Approximate values: calculated results with some random noise added.

The approximate HSE06 complex binding energy (neutral defects, energy cost of separating the pair) for a vacancy–phosphorus defect pair (Va_C–P_Si) in 3C-silicon carbide (#216) is 0.65 eV.
The approximate HSE06 functional places the complex binding energy (neutral defects, energy cost of separating the pair) for an oxygen–germanium defect pair (Oᵢ–Ge_Si) in 4H-silicon carbide at about -0.24 eV.
The complex binding energy (neutral defects, energy cost of separating the pair) that approximate HSE06 assigns to an oxygen–germanium defect pair (O_N–Ge_Si) in β-silicon nitride (remark: the host may rearrange around O_N(0)) is 0.54 eV.
[approximate HSE06] The complex binding energy (neutral defects, energy cost of separating the pair) for Cl on Te's site next to a vacancy of Te in zinc-blende CdTe (F-43m) (remark: the host may rearrange around Cl_Te–v_Te(+1)) is 0.7 eV.
The value we adopt for the approximate HSE06 complex binding energy (neutral defects, energy cost of separating the pair) of a zinc–aluminum defect pair (Zn_Ga–Al_Ga) in monoclinic gallium oxide is about 0.4 eV.
If you need the complex binding energy (neutral defects, energy cost of separating the pair) for a gallium–arsenic defect pair (Ga_Ge–As_Ge) in Ge (germanium), approximate HSE06 gives 1.7 eV.
The approximate HSE06 data give the complex binding energy (neutral defects, energy cost of separating the pair) for a nitrogen–gallium defect pair (N_Ge–Ga_Ge) in Ge (germanium) as about 1.0 eV.
Modelling a hydrogen–vacancy defect pair (Hᵢ–Va_Ga) in monoclinic gallium oxide (remark: v_Ga–H_i can rearrange into a lower defect; v_Ga can rearrange into a lower defect) with approximate HSE06, one finds that the complex binding energy (neutral defects, energy cost of separating the pair) is 3.57 eV.
The approximate HSE06 number for the complex binding energy (neutral defects, energy cost of separating the pair) of La on Hf's site next to a vacancy of O in HfSiO4 (I41/amd) is 3.5 eV.
Within approximate HSE06, the complex binding energy (neutral defects, energy cost of separating the pair) for an antimony–gallium defect pair (Sb_Si–Ga_Si) in Si (silicon) comes to 1.49 eV.
Approximate HSE06 predicts the complex binding energy (neutral defects, energy cost of separating the pair) for a vacancy–lithium defect pair (Va_Be–Li_Be) in bromellite (beryllium oxide) (remark: Li_Be–v_Be can rearrange into a lower defect) to be 1.18 eV.
Based on approximate HSE06, the complex binding energy (neutral defects, energy cost of separating the pair) for a vacancy–chlorine defect pair (Va_Zn–Cl_S) in cubic zinc sulfide is estimated at about 3.6 eV.
Here the complex binding energy (neutral defects, energy cost of separating the pair) for a tin–silicon defect pair (Sn_In–Si_In) in bixbyite indium oxide (#206) is given by approximate HSE06 as -0.2 eV.
The approximate HSE06 result for the complex binding energy (neutral defects, energy cost of separating the pair) of a phosphorus–oxygen defect pair (P_Si–O_C) in 4H-silicon carbide (#186) is 1.5 eV.
Within the approximate HSE06 approximation, the complex binding energy (neutral defects, energy cost of separating the pair) for a vacancy–indium defect pair (Va_Si–In_Si) in Si (silicon) takes the value about 2.69 eV.
